La6InAl3Se14 (space group P-1, triclinic) by ML-r²SCAN and HSE06 -> electronic permittivity 6.79
PrLuSe3 (space group Pnma, orthorhombic) by ML-r²SCAN -> electronic permittivity by r2SCAN 8.1